Predictions of a model fitted to DFT for known or invented materials (not simulated directly):

| formula | symmetry | case | functional | remark | result |
|---|---|---|---|---|---|
| monoclinic Ba2GaGeN | No. 11 | P substitutional on Ga | ML-r2SCAN+rVV10 with HSE06 band edges | further charges may be stable | transition level ε(1+/0) measured from the VBM 0.30 eV |
| Nb2MoO7 | P21/c | (10-2) surface | ML-r2SCAN meta-GGA | - | γ_surf 0.96 J/m² |
| orthorhombic Ba12As3Rh4 | No. 55 | - | ML-r2SCAN meta-GGA | - | formation energy -0.63 eV atom⁻¹ |
| tetragonal InAlSb2 | No. 115 | Sn substitutional on Sb | ML-HSE06 hybrid DFT | further charges may be stable | transition level ε(0/1-) measured from the VBM 0.10 eV |
| monoclinic Ca2CrPaO6 | No. 14 | - | ML-r2SCAN+U and HSE06 | - | static k value 18.4 |
| TiAl(101) on Ta2Si(101) (CuAl2 structure) | - | - | ML-r2SCAN+rVV10 | this method failed a lab check | work of separation 3.94 J/m² |
| ScGeBO5 | P212121 | - | ML-r2SCANh | - | estimated VBM–CBM gap 5.77 eV |
| Ge/GaAs0.625P0.375 on Si0.25Ge0.75(001) | - | - | ML-HSE06 + SOC | this method failed a lab check | valence band step from GaAs0.625P0.375 to Ge 0.72 eV |
| Hf13B17Sb3 | P63/mmc | - | ML-r2SCAN meta-GGA | - | bulk modulus B 192 GPa |
| a-Zr0.39Hf0.36B0.25O1.875 | - | - | ML-r2SCAN+rVV10 | a learned potential made the glass | Young's modulus E 124 GPa |
| trigonal Mo3O2Se2Nb2 | No. 156 | - | ML-r2SCAN+rVV10 | - | formation energy -1.07 eV atom⁻¹ |
| monoclinic ZrAlFeO5 | No. 15 | - | ML-HSE06 hybrid DFT | - | high-frequency dielectric constant 3.98 |